Machine-learning estimates, not calculations

anatase TiO2, extra Na atom between lattice sites adjacent to the Hf-on-Ti substitution
functional: estimated HSE06
binding energy evaluated at the host's own trapped hole's level: -0.07 eV

BN in F-43m, Ca_B–V_B pair carrying total charge -4, zinc-blende
functional: ML-predicted r2SCAN
migration barrier: 3.39 eV

β-Ga2O3, complex of Sn on the Ga site and Y at a Ga site
functional: ML-HSE06
fixed-charge binding energy (q = +1): -0.03 eV

cuprite Cu2O, As on the Cu site paired with Ti at a Cu site
functional: surrogate HSE06
remark: shallow levels aren't counted
thermodynamic charge transition level (+2/+1) from the valence band: 0.45 eV

HfO2 in P21/c, N hopping via vacancies, monoclinic, on O's site, paired with a vacancy of O, charge -1
functional: estimated r2SCAN
migration energy: 3.07 eV

tetragonal SrTiO3 in I4/mcm, As in place of one Ti atom next to Na in place of one Sr atom
functional: estimated HSE06
binding energy (positive if they attract) (As_Ti(-1) + Na_Sr(-1) → As_Ti–Na_Sr(-2)): -0.08 eV

wurtzite ZnO, interstitial Co next to interstitial Na
functional: ML-estimated HSE06
neutral-state association energy: -0.39 eV

zinc-blende ZnSe, B on Zn's site next to interstitial O
functional: ML-predicted HSE06
remark: shallow levels aren't counted
+1/-1 level relative to the VBM: 2.41 eV